Output of a DFT surrogate for materials that may not exist (not first-principles results).

ML-r2SCAN run on CaIr2Si2 (Pnma) finished: resistivity ρ at 300 K = 47 μΩ·cm
ML-HSE06 run on NaCuMn₃Te₄ (#33) finished: predicted band gap = 2.19 eV
ML-r2SCAN+rVV10 run on La2PdSb (P4/mmm) finished: plasma frequency = 3.57 eV
ML-r2SCAN run on NaLaBe₂H₈ (#147) finished: electron effective mass m* = 3.1 m_0
ML-HSE06 run on Ba₂CaThH₂O₄ (#14), N-for-O substitution (remark: further charges may be stable) finished: trap level Et − Ev (+/0) = 1.50 eV
ML-r2SCAN with HSE06 band edges run on Li₂HfWO₆ (#7), W antisite on the Li site, Δμ at the growth limit of lowest defect ΔHf (remark: further charges may be stable) finished: defect formation energy at mid-gap = -1.87 eV
ML-r2SCAN run on U₃Nb₂Ge₄ (#12) finished: compression modulus = 106 GPa
ML-r2SCAN+rVV10 run on KSr4NbCd2W2O15 (P-1), (101) surface finished: specific surface energy = 1.08 J/m²
ML-GW (G₀W₀@r2SCAN) run on MgInGaO₄ (#160) finished: predicted band gap = 4.30 eV
ML-r2SCAN run on Zn₂MgTeO₆ (#12) finished: optical dielectric constant = 3.65
ML-r2SCAN run on CsRb₂As (#225), (100) surface plane, from the bulk band edges finished: ionization potential (IP) = 1.72 eV
ML-HSE06 run on amorphous Si₀.₅₉Al₀.₂₇Sr₀.₁₄O₀.₉₃₆N₀.₅₂₆ (remark: a learned potential made the glass) finished: predicted bandgap with tail states = 4.37 eV
ML-HSE06+SOC run on In₀.₆₈₇₅Al₀.₁₈₇₅Ga₀.₁₂₅As/MgS₀.₆₂₅Se₀.₀₆₂₅Te₀.₃₁₂₅ (substrate: InP(001)) (remark: this method failed a lab check) finished: conduction band offset (second layer relative to the first layer) = 1.05 eV
ML-r2SCAN run on Y3Ag2Ga (P4/mmm) finished: formation energy = -0.44 eV per atom
ML-r2SCAN run on Na₂AcPO (#63) finished: effective mass of holes = 0.59 m_0
ML-r2SCAN run on Sc₂CuSi₄ (#63) finished: predicted band gap = 0.00 eV